tetragonal InGaAs2(112) [zincblende (110)] on orthorhombic antimony selenide (100)
functional: ML-r2SCAN+rVV10 with HSE06 band edges
VBM of the film relative to the substrate: 0.8 eV

cubic calcium telluride (100) on trigonal CaMg2Sb2(0001), coincidence cell 2
functional: ML-r2SCAN+rVV10 with HSE06 band edges
VBM of the film relative to the substrate: -1.0 eV

rhombohedral cesium oxide (10-14) on cubic gallium phosphide (110)
functional: ML-r2SCAN+rVV10 with HSE06 band edges
VBM of the film relative to the substrate: 0.8 eV

tetragonal Cu2CdSiTe4(110) on cubic gallium arsenide (110)
functional: ML-r2SCAN+rVV10 with HSE06 band edges
VBM of the film relative to the substrate: -0.1 eV

orthorhombic AlGaN2(100) [wurtzite (11-20)] on cubic carbon(100)
functional: ML-r2SCAN+rVV10 with HSE06 band edges
VBM of the film relative to the substrate: -1.9 eV

monoclinic hafnium triselenide (001) on t-ZrO2(001)
functional: ML-r2SCAN+rVV10 with HSE06 band edges
VBM of the film relative to the substrate: 2.8 eV

hafnium oxide (010) (Pbca) on B3 aluminum antimonide (110)
functional: ML-r2SCAN+rVV10 with HSE06 band edges
VBM of the film relative to the substrate: -4.3 eV

zinc-blende boron nitride (110) on cubic indium oxide (100)
functional: ML-r2SCAN+rVV10 with HSE06 band edges
VBM of the film relative to the substrate: 0.7 eV